# Learned estimates of DFT results (not calculations)

formula; method; remark; Young's modulus [GPa]
a-Ga-B-O (cation ratio Ga:B = 67:33); ML-r2SCAN+rVV10; a learned potential made the glass; 90